Estimates, from a fitted model

# ML-estimated thermal conductivity [W/m·K]; ML-estimated Debye temperature Θ_D [K]
Ba$_{2}$W$_{0.92}$As$_{0.08}$O$_{5}$ is 1.5 314
YFeSb is 3.9 278
W$_{0.82}$Mo$_{0.18}$C is 90 674
EuHI$_{0.92}$Cu$_{0.08}$ is 1.6 182
Dy$_{3}$NiLaS$_{7}$ is 1.1 294
ScI3 is 1.2 134
BePd5S is 31 299
P$\bar{3}$m1 Hf$_{0.8}$Pt$_{0.2}$Se$_{2}$ is 3.6 189
K$_{4}$PbBr$_{6}$ is 0.50 141
InAsTe3 is 0.65 164
CsKRb2I4 is 0.9 109
NbC$_{0.9016}$N$_{0.0784}$ is 37 730
P2$_{1}$/m Ti$_{2}$Se$_{3}$ is 1.7 296
Mn$_{0.7}$Cd$_{0.3}$S is 2.6 252
Zn$_{0.75}$Mg$_{0.25}$Se is 5.0 268
SrMnCO$_{4}$ is 2.3 418
Pnma Fe$_{1.7}$Ni$_{0.3}$SiO$_{4}$ is 2.7 525
RbCoSb is 3.1 153
DyScTe3 is 1.0 206
Li$_{0.8}$Ag$_{0.2}$AlTe$_{2}$ is 1.7 193
Cd$_{0.98}$Be$_{0.02}$Te is 3.3 160
Eu$_{2}$Si$_{2}$O$_{7}$ is 5.0 429
VAlCr$_{2}$ is 13 565
C6NCl9 is 1.5 163
Ba$_{0.92}$Sr$_{0.08}$Si$_{2}$ is 2.9 298
Cs$_{2}$MgSnTe$_{4}$ is 0.53 124
In$_{2}$SeS$_{4}$ is 1.1 208
Ca3Ge2F14 is 3.1 331
C2/m CoCl$_{3}$ is 1.9 219
MgGa$_{2}$SiS$_{6}$ is 1.6 320
Ga$_{5}$Co$_{3}$O$_{12}$ is 6.0 565
NaFeSe6O9F10 is 1.5 248